1. tetragonal K3RuO3 [P42/mnm]: ML-HSE06 high-frequency dielectric constant 3.08
2. rhombohedral Ca15Sn17O48 [R3]: ML-r2SCAN high-frequency dielectric constant 3.84
3. monoclinic C13H7F6N5 [C2/c]: ML-HSE06 high-frequency dielectric constant 2.67
4. trigonal Ba2SeS [P3m1]: ML-r²SCAN and r²SCAN+rVV10 high-frequency dielectric constant 4.53
5. Ba2Pa2O7 [Imma]: ML-r2SCAN high-frequency dielectric constant 4.07
6. BaYCuSe3 [Cmcm]: ML-r2SCAN high-frequency dielectric constant ε_∞ (r2SCAN) 6.69
7. trigonal YGeSbO6 [P312]: ML-HSE06 high-frequency dielectric constant 3.52
8. orthorhombic CaBi2SiO6 [Cmc21]: ML-r2SCAN high-frequency dielectric constant 4.40
9. orthorhombic CsKPtSe2 [Pmmm]: ML-HSE06 high-frequency dielectric constant 5.17
10. Ba2MgWO6 [Fm-3m]: ML-HSE06 high-frequency dielectric constant 4.05
11. monoclinic Bi3YSc4O12 [Pm]: ML-r2SCAN high-frequency dielectric constant ε_∞ (r2SCAN) 5.32
12. orthorhombic FePt2TaO8 [Cmmm]: ML-PBEsol+U, on the structure from r²SCAN+U high-frequency dielectric constant 10.1
13. monoclinic Th2H12C5N3F17 [P2/m]: ML-r2SCAN high-frequency dielectric constant ε_∞ (r2SCAN) 2.21
14. rhombohedral Ba3Sr3W2O12 [R-3]: ML-HSE06 high-frequency dielectric constant 3.78
15. SrCaNa2P2 [P-3m1]: ML-HSE06 high-frequency dielectric constant 6.73
16. Ba2SnAs2 [P21/c]: ML-r2SCAN high-frequency dielectric constant ε_∞ (r2SCAN) 10.7
17. trigonal Rb3V3O8 [P-3m1]: ML-HSE06 high-frequency dielectric constant 3.40
18. monoclinic Sc2Bi2O6 [P21/c]: ML-HSE06 high-frequency dielectric constant 4.88
19. triclinic Na2Y2Zr2TiTeO13 [P-1]: ML-r2SCAN high-frequency dielectric constant 4.03
20. monoclinic TiPdC2N4F4 [Pm]: ML-r²SCANh high-frequency dielectric constant 3.31
21. monoclinic NiSn(PO4)2 [P21/m]: ML-r²SCAN+U and HSE06 high-frequency dielectric constant 2.94
22. Li3Sr2US6 [C222]: ML-r2SCAN high-frequency dielectric constant ε_∞ (r2SCAN) 5.02
23. NaBiO2 [P21/c]: ML-r2SCAN high-frequency dielectric constant ε_∞ (r2SCAN) 4.39
24. tetragonal Ag2BaSnS4 [I-4]: ML-r2SCAN high-frequency dielectric constant ε_∞ (r2SCAN) 6.21
25. orthorhombic Na9Ca2Sc2Nb3O17 [Pmn21]: ML-r2SCAN high-frequency dielectric constant 3.49
26. monoclinic K3NpO4 [P2/c]: ML-HSE06 high-frequency dielectric constant 3.06
27. orthorhombic BaAl4Se7 [Pmn21]: ML-r2SCAN high-frequency dielectric constant 5.25
28. hexagonal Ba3Pa6Si4O26 [P-62m]: ML-HSE06 high-frequency dielectric constant 3.56
29. AgPuTeO6 [P-31c]: ML-HSE06 high-frequency dielectric constant 4.70
30. monoclinic BaCuIrO6 [C2]: ML-r2SCAN high-frequency dielectric constant ε_∞ (r2SCAN) 7.80
31. monoclinic BaCu2(AsO4)2 [P21/c]: ML-r²SCAN and HSE06 high-frequency dielectric constant 3.20
32. MgSc2O4 [Imma]: ML-r2SCAN high-frequency dielectric constant 3.80